{"formula": "monoclinic Ir2AgFe13Al5", "sg": "C2", "xc": "ML-DFT (r2SCAN)", "formation energy [eV atom⁻¹]": -0.17}
{"formula": "tetragonal Ru3Ta2Pu", "sg": "P4/mmm", "xc": "ML-DFT (r2SCAN)", "formation energy [eV atom⁻¹]": -0.37}